Approximate values from a learned model for materials that may not exist:

| crystal | symmetry | case | theory | remark | result |
|---|---|---|---|---|---|
| MoIr | I4/mmm, tetragonal | - | ML-PBEsol+SOC | - | ρ(300 K) 10.5 micro-ohm cm |
| Ag3SrAs2 | C2/m, monoclinic | - | ML-r2SCAN meta-GGA | - | enthalpy of formation -0.43 eV per atom |
| ordered AlAs0.75P0.25 | Pmm2, orthorhombic | - | ML-QSGW | - | estimated electronic band gap 2.59 eV |
| Mo3Tm2O12 | Pbcn, orthorhombic | (100) facet | ML-r2SCAN meta-GGA | 4f levels left out | IP 8.28 eV |